Rough figures, taken from calculations and perturbed at random

HfZrO4 (space group Pc), vacancy of Hf next to a vacancy of O, an ordered alloy; approximate HSE06 (remark: the host may rearrange around v_Hf–v_O(0); v_Hf(0) can rearrange into a lower defect; the host may rearrange around v_Hf(0); v_Hf can rearrange into a lower defect); binding energy (positive if they attract) (between neutral defects) 6.37 eV
alpha-Al2O3, Ca at an Al site paired with Ca at an Al site; approximate HSE06; pair binding energy (Ca_Al(-1) + Ca_Al(0) → Ca_Al–Ca_Al(-1)) 0.2 eV
diamond, one As atom in place of a host C atom adjacent to one As atom in place of a host C atom; approximate HSE06 (remark: As_C–As_C(0) has rearranged away from the named sites; the host may rearrange around As_C–As_C(0); As_C–As_C(0) may not be converged); binding energy (positive if they attract) (As_C(0) + As_C(0) → As_C–As_C(0)) 0.67 eV
monoclinic ZrO2 (space group P21/c), Nb_Zr-O_i complex; approximate HSE06 (remark: Nb_Zr–O_i(-3) is lower with its parts further apart; the host may rearrange around Nb_Zr–O_i(-3)); energy lowering upon pairing, Nb_Zr(-1) + O_i(-2) → Nb_Zr–O_i(-3) -0.73 eV
wurtzite GaN, As on the N sublattice directly beside As occupying one N site; approximate HSE06; binding energy (positive if they attract) (between neutral defects) -0.44 eV
4H-SiC, complex formed by substitutional vanadium on the Si site and substitutional P on the Si site; approximate HSE06; binding energy of the complex (> 0 is attractive) for (P_Si–vanadium_Si)^• from P_Si^• + vanadium_Si^× 0.17 eV
α-quartz SiO2, substitutional aluminum on the silicon sublattice next to an extra, interstitial fluorine atom; approximate HSE06 (remark: Al_Si–F_i(0) can rearrange into a lower defect; Al_Si–F_i can rearrange into a lower defect; F_i can rearrange into a lower defect); binding energy (positive if they attract) (Al_Si(0) + F_i(0) → Al_Si–F_i(0)) 1.17 eV
monoclinic HfO2, complex of In at a Hf site and substitutional Ti on the Hf sublattice; approximate HSE06; binding energy for In_Hf(-1) + Ti_Hf(-1) → In_Hf–Ti_Hf(-2) -0.41 eV
rutile GeO2 (space group P42/mnm), F on the O sublattice next to substitutional N on the O site; approximate HSE06; neutral complex dissociation energy 2.36 eV
c-In2O3, one W atom in place of a host In atom with Hf substituting for In as its nearest neighbour; approximate HSE06; binding energy associated with Hf_In(+1) + W_In(+3) + e⁻ → Hf_In–W_In(+3) -0.55 eV
2H-MoS2, vacant Mo site paired with a single N atom replacing S at nearest-neighbour distance; approximate HSE06 (remark: the host may rearrange around N_S–v_Mo(-3); N_S–v_Mo(-3) may not be converged; N_S–v_Mo can rearrange into a lower defect); fixed-charge binding energy (q = -3) -0.25 eV
h-BN (space group P63/mmc), C_B-C_B complex; approximate HSE06; binding energy with pair and constituents neutral 0.13 eV